A fitted model's guesses for known or invented materials (not first-principles results).

formula & space group & theory & real part of the dielectric constant at a wavelength of 633 nm \\
\hline
tetragonal Ti₂Ga₂CoNi & P4/mmm, #123 & ML-r²SCAN & 3.1 \\
TiRu5Cu4 & P4/mmm & ML-r²SCAN & -10.2 \\
tetragonal Ho₅Pd₂Sb & I4/mcm, #140 & ML-r²SCAN & -3.9 \\
tetragonal Fe₂MnAl & P4mm, #99 & ML-r²SCAN & -2.0 \\
rhombohedral BaLa₁₅Mg₂₈In₂Pd₇Ru₇ & R3̄m, #166 & ML-r²SCAN & -5.2 \\
monoclinic Mg₂AgZn₆ & C2/m, #12 & ML-r²SCAN & -20.9 \\
monoclinic Ag₆In₅ & Cm, #8 & ML-r²SCAN & -27.2 \\
tetragonal Sc₆Nb₁₀Sn₆BiSb & P4/nmm, #129 & ML-r²SCAN & 2.5 \\
tetragonal SrLaIrZn & P4mm, #99 & ML-r²SCAN & -0.9 \\
tetragonal YHfAs₆Pt₄ & P4/nmm, #129 & ML-r²SCAN & 4.2 \\
tetragonal Mo₂Sn₅InB₂ & P4/mbm, #127 & ML-r²SCAN & 2.4 \\
orthorhombic YNbB₄ & Immm, #71 & ML-r²SCAN & 0.9 \\
rhombohedral BaRh₃ & R3̄m, #166 & ML-r²SCAN & -8.1 \\
cubic MnNiCuZn & F4̄3m, #216 & ML-r²SCAN & -5.1 \\
rhombohedral Hf₂Zr₂GaSb₃ & R3, #146 & ML-r²SCAN & 7.2 \\
La3Mg2Ca2Si4 & Immm & ML-r²SCAN & 9.4 \\
monoclinic Ca₂La₃Sn₄ & P2₁/c, #14 & ML-r²SCAN & 6.7 \\
monoclinic Mg₈PtAu₂ & C2/m, #12 & ML-r²SCAN & -15.3 \\
tetragonal Sr₃Al₂Co₈B₂W₂ & I4/mmm, #139 & ML-r²SCAN & 3.9 \\
orthorhombic BaSc₂Mn₂Ga₁₅Pt₂₄ & Cmmm, #65 & ML-r²SCAN & -1.3 \\
orthorhombic Ta₂HgRh₃ & Pmma, #51 & ML-r²SCAN & 6.4 \\
orthorhombic Y₂GaCu₂ & Immm, #71 & ML-r²SCAN & -10.0 \\
Ca3V11 & Immm & ML-r²SCAN & 0.4 \\
rhombohedral Sc₄IrRh₂ & R3̄m, #166 & ML-r²SCAN & -4.2 \\
orthorhombic LaPd₇Au₅ & Imm2, #44 & ML-r²SCAN & -3.0 \\
Ca2Zr3V4InGe3C4 & I4/mmm & ML-r²SCAN & 5.1 \\
cubic DyAu₂Ga & Fm3̄m, #225 & ML-r²SCAN & -17.7 \\
tetragonal W₂Ni₂Ru & P4/mbm, #127 & ML-r²SCAN & 9.4 \\
tetragonal Sb₅SnGe & P4/mmm, #123 & ML-r²SCAN & -29.5 \\
orthorhombic Sc₃Pd & Pnma, #62 & ML-r²SCAN & -3.1 \\
monoclinic ScMg₅Ga₆ & C2/m, #12 & ML-r²SCAN & -17.5 \\
monoclinic Ta₃In₂Cu₄Se₄S₇ & Pm, #6 & ML-r²SCAN & 10.5 \\